Machine-learning estimates, not calculations

## Zn(0001) on an Ag3PS4(100) substrate
estimated r2SCAN+rVV10 results
remark: this method failed a lab check: work of separation
work of separation: 0.73 J/m²

## AgMg(110) on B-ended ReB2(0001) (rhenium diboride structure)
estimated r2SCAN+rVV10 results
remark: this method has passed no lab check, and failed one on pairs that react
work of separation: 1.8 J/m²

## KZnF3(100) on a CsAu(100) substrate
estimated r2SCAN+rVV10 results
work of separation: 0.82 J/m²

## Fm-3m NdTe(100) on I41/amd ZrSiO4(110)
estimated r2SCAN+rVV10 results
remark: this method failed a lab check: work of separation
work of separation: 0.82 J/m²

## TaNi2(110) on a ThSe2(001) substrate
estimated r2SCAN+rVV10 results
remark: this method failed a lab check: work of separation
work of separation: 2.14 J/m²

## Pnma NiSi(111) on P63/mmc Pt2B(0001)
estimated r2SCAN+rVV10 results
work of separation: 3.91 J/m²

## NbIr3(100) on a PdGe(101) substrate
estimated r2SCAN+rVV10 results
work of separation: 3.96 J/m²

## CoAl(110) on a V2C(111) (ζ-Fe2N structure) substrate
estimated r2SCAN+rVV10 results
remark: this method has passed no lab check, and failed one on pairs that react
work of separation: 3.38 J/m²

## MgB4(100) on a Li2PdO2(001) substrate
estimated r2SCAN+rVV10 results
work of separation: 1.32 J/m²

## Al(111) on a Pd2Si(10−11) (Fe2P structure) substrate
estimated r2SCAN+rVV10 results
remark: this method has passed no lab check, and failed one on pairs that react
work of separation: 2.71 J/m²

## Pb(111) on a RuO2(101) (rutile structure) substrate
estimated r2SCAN+rVV10 results
remark: this method has passed no lab check, and failed one on pairs that react
work of separation: 1.1 J/m²

## Al(100) on a CoF2(100) substrate
estimated r2SCAN+rVV10 results
remark: this method failed a lab check: work of separation
work of separation: 1.32 J/m²

## Cr3Si(100) on a Th(111) substrate
estimated r2SCAN+rVV10 results
work of separation: 3.57 J/m²

## R-3c NdAlO3(10-14) on P2/c InTaO4(110)
estimated r2SCAN+rVV10 results
work of separation: 2.09 J/m²

## C2/m NbTe2(20-1) on Pm-3m ScAl3(111)
estimated r2SCAN+rVV10 results
work of separation: 0.95 J/m²

## Fm-3m Cu(100) on Pm-3m Pd3Sn(111)
estimated r2SCAN+rVV10 results
work of separation: 2.97 J/m²

## In(101) on a RuO2(101) (rutile structure) substrate
estimated r2SCAN+rVV10 results
remark: this method has passed no lab check, and failed one on pairs that react
work of separation: 1.58 J/m²

## Mo3Ga(111) on a TiSi2(010) (Cmcm) substrate
estimated r2SCAN+rVV10 results
work of separation: 4.42 J/m²

## Ni(111) on a BN(0001) (layered boron nitride structure) substrate
estimated r2SCAN+rVV10 results
remark: this method failed its lab check
work of separation: 0.39 J/m²

## TiSe(10-10) on a K2O(110) substrate
estimated r2SCAN+rVV10 results
remark: this method failed a lab check: work of separation
work of separation: 0.42 J/m²

## Zr3Te(110) on a Hf2Ge(211) substrate
estimated r2SCAN+rVV10 results
work of separation: 3.64 J/m²

## Fm-3m Co(110) on P63/m Ti3Se4(10-10)
estimated r2SCAN+rVV10 results
work of separation: 2.32 J/m²

## ScAuSn(110) on an In4Te3(010) substrate
estimated r2SCAN+rVV10 results
work of separation: 1.01 J/m²

## TiRu(100) on a CaAg(001) substrate
estimated r2SCAN+rVV10 results
work of separation: 2.58 J/m²

## ScS(100) on a HfB12(111) substrate
estimated r2SCAN+rVV10 results
work of separation: 3.22 J/m²

## Pt3Si(110) on a MgV2O6(001) substrate
estimated r2SCAN+rVV10 results
remark: this method failed a lab check: work of separation
work of separation: 0.94 J/m²

## FeCo(110) on an AgCu2PS4(010) substrate
estimated r2SCAN+rVV10 results
remark: this method failed a lab check: work of separation
work of separation: 1.95 J/m²

## PtSn2(111) on a cubic C(111) substrate
estimated r2SCAN+rVV10 results
remark: this method failed a lab check: work of separation
work of separation: 2.6 J/m²

## Ba2PbO4(110) on a MgI2(0001) substrate
estimated r2SCAN+rVV10 results
work of separation: 0.26 J/m²

## SrRuO3(010) on a Si3Ge(110) [diamond structure (100)] substrate
estimated r2SCAN+rVV10 results
remark: this method failed a lab check: work of separation
work of separation: 2.93 J/m²

## P6/mmm NbAu2(10-10) on Pnnm NiSb2(010)
estimated r2SCAN+rVV10 results
work of separation: 2.82 J/m²

## Al(111) on a SrBi2O4(100) substrate
estimated r2SCAN+rVV10 results
remark: this method failed a lab check: work of separation
work of separation: 0.53 J/m²